Crystal & Symmetry & Theory & Ionization energy [eV] \\
\hline
AlSeF(0 0 1) surface & Pbca & ML-r²SCAN+rVV10 & 7.33 \\